Machine-learned estimates follow: all values approximate what the named method would give, and none is a calculation or measurement. Some random noise has been added.

ML-estimated HSE06 hybrid DFT binding energy (neutral defects, positive if bound) for a boron interstitial adjacent to a carbon interstitial (B_i–C_i) in InP: 4.0 eV.
For Ru on B's site next to interstitial Mn in BN (F-43m), ML-estimated HSE06 hybrid DFT gives the complex binding energy (energy cost of separating the pair) for neutral pair from neutral constituents as 0.5 eV.
Estimated pair binding energy (neutral pair from neutral constituents, energy cost of separating the pair) for La on Ga's site next to interstitial O in β-Ga2O3 (C2/m) (ML-estimated HSE06 hybrid DFT): about 0.3 eV.
Result for substitutional lanthanum on the aluminum site next to substitutional silver on the aluminum site (LaAl–AgAl) in zincblende AlAs (F-43m, no. 216), ML-estimated HSE06 hybrid DFT level, pair binding energy (neutral defects, isolated defects minus complex): 0.6 eV.
Turning to a complex of substitutional La on the Ti site and substitutional Ca on the Ti site in tetragonal strontium titanium trioxide, the ML-estimated HSE06 hybrid DFT association energy (> 0 is attractive) for neutral defects amounts to about -0.81 eV.
When the complex formed by a Si-on-La substitution and a Si-on-O substitution in hexagonal lanthanum sesquioxide (P-3m1) is treated with ML-estimated HSE06 hybrid DFT, the binding energy of the complex (neutral defects, positive = bound) is 4.0 eV.
The ML-estimated HSE06 hybrid DFT pair binding energy (isolated defects minus complex) for neutral pair from neutral constituents for a complex of Sb replacing O and Se replacing O (Sb_O–Se_O) in θ-Al2O3 (C2/m, monoclinic) is about -1.1 eV.
In ML-estimated HSE06 hybrid DFT, the binding energy (positive if they attract) (between neutral defects) associated with the Bi-N pair ($\mathrm{Bi_{O}}$–$\mathrm{N_{O}}$) in rutile germanium dioxide is 1.91 eV.
This section concerns a vacancy of Ce next to Ru on Ce's site in ceria (CeO2), whose Eb for neutral defects (isolated defects minus complex) in ML-estimated HSE06 hybrid DFT is about -0.3 eV.
For reference, the ML-estimated HSE06 hybrid DFT association energy for neutral defects (positive if bound) for As-site P next to Ru at an interstitial site ($\mathrm{P_{As}}$–$\mathrm{Ru_{i}}$) in zinc-blende AlAs is 0.1 eV.
If ML-estimated HSE06 hybrid DFT is used for a defect pair of a P substitutional on O and the B interstitial (P_O–Bᵢ) in magnesium oxide, the resulting binding energy of the complex (neutral defects, isolated defects minus complex) is about 4.8 eV.
The table lists the ML-estimated HSE06 hybrid DFT pairing energy (neutral pair from neutral constituents, > 0 is attractive) for the (Li_i + V_Ti) complex in rutile (titanium(IV) oxide) as 4.56 eV.
In ML-estimated HSE06 hybrid DFT, the pair binding energy associated with a complex of an added Hf atom on top of the layer and Cl at a site normally held by Se at nearest-neighbour separation in single-layer tungsten diselenide (remark: all defects neutral) is 3.0 eV.
Here the binding energy (positive if they attract) (between neutral defects) for a C dopant on a Sn site adjacent to a Na interstitial defect in tetragonal stannous oxide is given by ML-estimated HSE06 hybrid DFT as 1.8 eV.
This section concerns Al on Si's site next to Sb on O's site in α-quartz SiO2 (P3221), whose binding energy (positive if they attract) (between neutral defects) in ML-estimated HSE06 hybrid DFT is 2.7 eV.
For a pair made of a Fe-for-La substitution and a Bi-for-O substitution in rhombohedral lanthanum aluminum oxide, ML-estimated HSE06 hybrid DFT gives the complex binding energy (neutral defects, > 0 is attractive) as 5.55 eV.
